crystal	space group	case	functional	remark	result
Ge(001) with a Zr5Pb3 overlayer	-	-	ML-r2SCAN with HSE06 band edges	this method failed a lab check	n-type Schottky barrier height 0.5 eV
LaTaO4 (lanthanum tantalate)	C2/m	pair of La_Ta and Ta_La antisite defects, charge: 0	ML-r2SCAN	-	close anti-site pair energy 3.4 eV
TeO2–GeO2 glass (74 mol% TeO2, 26 mol% GeO2)	-	-	ML-r2SCAN+rVV10	a learned potential made the glass	formation energy relative to the pure elements -1.3 eV per atom
film of Na(110) on NaCl(110) (rock salt structure)	-	-	ML-r2SCAN+rVV10	this method failed a lab check	work of separation W_sep 0.3 J/m^2
Sr2ZnO3	Pnma	Br on O's site, in the growth that favours it most	ML-r2SCAN with HSE06 band edges	further charges may be stable	ΔHf (EF = E_VBM + Eg/2) 1.4 eV
CuHg2InSe4	Cm	interstitial H	an ML model of the study of a defect (r2SCAN+rVV10, against HSE06's band edges)	further charges may be stable	defect formation enthalpy at mid-gap EF under the growth conditions most favourable to the defect 0.9 eV
Y3Sc5Ni8	Pm-3m	-	ML-r2SCAN	-	compression modulus 104 GPa
Ba2GeSe4	P21/m	-	ML-r2SCAN+rVV10	-	predicted bandgap energy 1.9 eV
ZnSe(001) with a TaAl3 overlayer	-	-	ML-r2SCAN	-	interfacial energy 1.0 J/m^2
(301) Ta63ReN64 surface	I4/mmm	-	ML-r2SCAN	-	γ_surf 2.1 J/m^2
(10-11) Sr20Co9Ni3 surface	P6/mmm	-	ML-PBEsol	-	workfunction 2.6 eV
interface of Ba0.5Sr0.5TiO3 with Sr0.5Pb0.5TiO3 (substrate: PbTiO3(001))	-	-	an ML model of a dielectric-dependent hybrid + SOC	this method failed a lab check	conduction band discontinuity ΔEc (positive if higher in Sr0.5Pb0.5TiO3) 0.1 eV
CsScZnSe3	Cmcm	-	ML-r2SCAN+rVV10	-	electron effective mass m* 1.0 m_e
Zn3MoO6	P-421m	(110) surface	ML-r2SCAN	-	ionization energy 6.9 eV
Y7Co6Sn23	P-3m1	neutral v(Co), Co-rich conditions	ML-r2SCAN	-	formation energy 0.4 eV
SrGe4O9	P-6c2	K on Sr's site, in the growth that favours it most	ML-r2SCAN with HSE06 band edges	further charges may be stable	ΔHf (EF = E_VBM + Eg/2) 0.7 eV